# Values estimated by a neural network for possibly hypothetical materials

At the ML-r²SCAN, quasi-harmonic to first order level, KLa2Te3O12 (P-1) shows a direction-averaged linear expansion coefficient αL(300 K) computed with the r2SCAN functional of 9.5 ×10⁻⁶ K⁻¹.
According to ML-r²SCAN, quasi-harmonic to first order, Ti2TaC (Cmmm) has a direction-averaged linear expansion coefficient αL(300 K) computed with the r2SCAN functional of 5.5 ×10⁻⁶ K⁻¹.